Properties predicted by machine learning for real and hypothetical materials.

formula & method & remark & estimated optical band gap (Tauc) [eV] \\
\hline
a-Al₀.₆Mg₀.₂₂Ti₀.₁₈O₁.₄₈ & ML-r2SCAN with HSE06's shift & a learned potential made the glass; this method failed a lab check & 4.5 \\